Q: What does ML-PBEsol give for the Mn-Fe-Ga compound Mn2Fe3Ga4 (No. 164)?
A: The mass per unit volume is 8.46 g/cm3.

Q: What does ML-r2SCAN give for GaSiCN (No. 156) (at a temperature of 300 K)?
A: The lattice part of the thermal conductivity along c is 162 W/(m·K).